Compound & Method & Remark & Density [g/cm³] \\
\hline
amorphous W$_{16.3}$Hf$_{12.8}$O$_{63}$N$_{7.8}$ & ML-r2SCAN+rVV10 & a learned potential made the glass & 7.25 \\